# Learned estimates of DFT results for possibly hypothetical materials (not first-principles results)

Q: What does ML-r²SCAN shifted to the HSE06 gap give for C4H3KN2O4 in C2/c?
A: The efficiency of an ideal solar cell 0.5 μm thick by direct absorption is 0.1 %.

Q: What does ML-r²SCAN+rVV10 shifted to the HSE06 gap give for FrLiSnCl6 in P312?
A: The efficiency of an ideal solar cell 0.5 μm thick by direct absorption is 0.0 %.

Task: estimate the ML-r²SCAN shifted to the HSE06 gap result for Rb2LuGaSi4O12 in C2/c.
Answer: efficiency of an ideal solar cell 0.5 μm thick by direct absorption 0.0 %

Q: What does ML-r²SCAN+rVV10 shifted to the HSE06 gap give for MgGa2TeSe3 in P1?
A: The efficiency of an ideal solar cell 0.5 μm thick by direct absorption is 8.5 %.

Q: What does ML-r²SCAN+rVV10 shifted to the HSE06 gap give for C12H28BrN in I-4?
A: The efficiency of an ideal solar cell 0.5 μm thick by direct absorption is 0.0 %.

Q: What does ML-r²SCAN+rVV10 shifted to the HSE06 gap give for K2ScPuSe4 in P2/m?
A: The efficiency of an ideal solar cell 0.5 μm thick by direct absorption is 15.8 %.

Task: estimate the ML-r²SCAN shifted to the HSE06 gap result for LiLaS2 in P2/m.
Answer: efficiency of an ideal solar cell 0.5 μm thick by direct absorption 1.8 %

Q: What does ML-r²SCAN+U shifted to the HSE06 gap give for CaV2(PS4)3 in C2?
A: The efficiency of an ideal solar cell 0.5 μm thick by direct absorption is 24.1 %.

Task: estimate the ML-r²SCAN shifted to the HSE06 gap result for gallium niobate in Cmc2_1.
Answer: efficiency of an ideal solar cell 0.5 μm thick by direct absorption 0.0 %

Task: estimate the ML-r²SCAN shifted to the HSE06 gap result for Ba2Pb(BO3)2 in R-3m.
Answer: efficiency of an ideal solar cell 0.5 μm thick by direct absorption 0.0 %

Task: estimate the ML-r²SCAN shifted to the HSE06 gap result for NaLi2YCl6 in R3.
Answer: efficiency of an ideal solar cell 0.5 μm thick by direct absorption 0.0 %

Task: estimate the ML-r²SCAN+U+rVV10 shifted to the HSE06 gap result for Na2MnAuBr6 in P1.
Answer: efficiency of an ideal solar cell 0.5 μm thick by direct absorption 24.5 %

Task: estimate the ML-r²SCAN shifted to the HSE06 gap + SOC result for Tl2PbF6 in P-3m1.
Answer: efficiency of an ideal solar cell 0.5 μm thick by direct absorption 0.2 %

Q: What does ML-r²SCAN shifted to the HSE06 gap give for BaSn7P10 in C2?
A: The efficiency of an ideal solar cell 0.5 μm thick by direct absorption is 26.5 %.

Q: What does ML-r²SCAN+rVV10 shifted to the HSE06 gap give for Si12H16NiO2S8 in P2_1?
A: The efficiency of an ideal solar cell 0.5 μm thick by direct absorption is 6.7 %.

Task: estimate the ML-r²SCAN shifted to the HSE06 gap result for RaTiGeO5 in Ima2.
Answer: efficiency of an ideal solar cell 0.5 μm thick by direct absorption 0.0 %

Q: What does ML-r²SCAN+rVV10 shifted to the HSE06 gap give for Ba2ZrSe4 in P2_1/m?
A: The efficiency of an ideal solar cell 0.5 μm thick by direct absorption is 3.9 %.

Task: estimate the ML-r²SCAN+rVV10 shifted to the HSE06 gap result for YTe2Br4 in P-1.
Answer: efficiency of an ideal solar cell 0.5 μm thick by direct absorption 28.6 %

Q: What does ML-r²SCAN shifted to the HSE06 gap give for TlH2AsO3 in Pna2_1?
A: The efficiency of an ideal solar cell 0.5 μm thick by direct absorption is 0.0 %.

Task: estimate the ML-r²SCAN shifted to the HSE06 gap result for CoGa2S4 in I-4.
Answer: efficiency of an ideal solar cell 0.5 μm thick by direct absorption 2.4 %

Q: What does ML-r²SCAN shifted to the HSE06 gap give for Cr2GeO8 in Pmn21?
A: The efficiency of an ideal solar cell 0.5 μm thick by direct absorption is 1.2 %.

Task: estimate the ML-r²SCAN+rVV10 shifted to the HSE06 gap result for C16H12ClN3S in P-1.
Answer: efficiency of an ideal solar cell 0.5 μm thick by direct absorption 1.2 %

Q: What does ML-r²SCAN+rVV10 shifted to the HSE06 gap give for C12H8Br2N2O2 in P2_1/c?
A: The efficiency of an ideal solar cell 0.5 μm thick by direct absorption is 0.8 %.

Task: estimate the ML-r²SCAN+rVV10 shifted to the HSE06 gap result for Cs2SrThS4 in P2/m.
Answer: efficiency of an ideal solar cell 0.5 μm thick by direct absorption 1.1 %

Q: What does ML-r²SCAN+rVV10 shifted to the HSE06 gap give for lithium telluride in Fm-3m?
A: The efficiency of an ideal solar cell 0.5 μm thick by direct absorption is 0.0 %.

Task: estimate the ML-r²SCAN shifted to the HSE06 gap result for Er9Tl3O8F20 in P63/m.
Answer: efficiency of an ideal solar cell 0.5 μm thick by direct absorption 0.0 %

Q: What does ML-r²SCAN+rVV10 shifted to the HSE06 gap give for RbKAgP in P21/m?
A: The efficiency of an ideal solar cell 0.5 μm thick by direct absorption is 17.9 %.

Task: estimate the ML-r²SCAN shifted to the HSE06 gap result for SrZrN2 in R-3m.
Answer: efficiency of an ideal solar cell 0.5 μm thick by direct absorption 15.9 %

Q: What does ML-r²SCAN+rVV10 shifted to the HSE06 gap give for C16H12O in P-1?
A: The efficiency of an ideal solar cell 0.5 μm thick by direct absorption is 2.1 %.

Task: estimate the ML-r²SCAN+rVV10 shifted to the HSE06 gap result for Tl4TiO4 in P2_1/c.
Answer: efficiency of an ideal solar cell 0.5 μm thick by direct absorption 6.2 %

Q: What does ML-r²SCAN+rVV10 shifted to the HSE06 gap give for Fr3Na3PuTlCl12 in P-1?
A: The efficiency of an ideal solar cell 0.5 μm thick by direct absorption is 13.7 %.

Task: estimate the ML-r²SCAN+U shifted to the HSE06 gap result for LaCoBi3O7 in Cmme.
Answer: efficiency of an ideal solar cell 0.5 μm thick by direct absorption 6.4 %